At the ML-r2SCAN + spin-orbit coupling level, CsCaScF6 (space group Imma) shows a valence-band spin-splitting constant of 0.0000 eV Å. At the ML-DFT (r2SCAN) level, the barium niobium oxide Ba4Nb2O9 (space group P-3c1) shows a bandgap pressure coefficient α_P of 17 meV/GPa.